To the reader: each result here is what a machine-learned model estimates the named functional would give, not a calculation or measurement. Some random noise has been added.

For Pd(111)/rock salt-type TiN(001) with 0.67 ML of S between film and substrate (remark: not checked against measurements), ML-predicted r2SCAN gives the work of separation (relaxed, with the impurity staying on whichever surface gives the lower energy) as 0.8 J/m2.
Q: What is the ML-predicted r2SCAN+rVV10 film-substrate work of separation (including relaxation, with the impurity remaining on the surface where it is more stable) for Nb(110) on niobium monoxide-type NbO(110) with N at 4.0 atoms per nm² where the two meet (remark: this method has passed no lab check, and failed one on pairs that react)? A: 3.73 J/m².
What does ML-predicted r2SCAN+rVV10 give for the relaxed film-substrate work of separation of Pd(111) bonded to rutile-type SnO2(110) with 3.1e14 atoms/cm² of Cr in between (remark: this method failed a lab check: a work of adhesion's change between two substrates)? about 1.9 J/m².
The value we adopt for the ML-predicted r2SCAN+rVV10 relaxed interfacial work of separation of Ni(001) deposited over 7.9e14 C atoms per square centimetre on TiO2-ended SrTiO3(001) (cubic perovskite structure) (remark: this method failed a lab check: a work of adhesion's change between two substrates) is 1.5 J/m².
The table lists the ML-predicted r2SCAN relaxed work of adhesion for Y(0001)/ε-TaN-type TaN(10-11) with an amount of F equivalent to 1.17 ML between film and substrate (remark: not checked against measurements) as 1.7 J/m2.
Going by ML-predicted r2SCAN, the relaxed work of separation (impurity left on the energetically preferred surface) for an interface holding N at a coverage of 1.29 ML between Sb(0001) and wurtzite-type AlN(11-20) (remark: not checked against measurements) should be 0.02 J/m2.
Q: What is the ML-predicted r2SCAN interfacial work of separation for the TiN(001)/corundum-type Al2O3(0001) interface with 7.2 atoms/nm² of N (remark: not checked against measurements)? A: about 0.9 J/m².
Applied to the Cd(0001)/B-ended aluminium diboride-type ScB2(11-21) stack with 6.0 Cl atoms per square nanometre between the layers (remark: this method has passed no lab check, and failed one on pairs that react), ML-predicted r2SCAN+rVV10 gives the relaxed separation energy per unit area as 0.4 J/m2.
Density functional theory with ML-predicted r2SCAN puts the relaxed work of separation for the NiAl(110)/Si-ended CoSi(111) (FeSi structure) interface after the addition of 3.8 S atoms per square nanometre (remark: not checked against measurements) at about 0.99 J/m2.
Our ML-predicted r2SCAN+rVV10 estimate of the work of separation for Hf-ended HfB2(0001) (aluminium diboride structure) covered first with 3.9e14 atoms/cm² of P and then with La(111) (remark: this method has passed no lab check, and failed one on pairs that react) is 3.1 J/m².
With exchange and correlation described by ML-predicted r2SCAN, the relaxed film-substrate work of separation for the TiN(001)/MgO(110) (rock salt structure) interface after the addition of O at 13.4 atoms per nm² (remark: not checked against measurements) is 1.66 J/m².
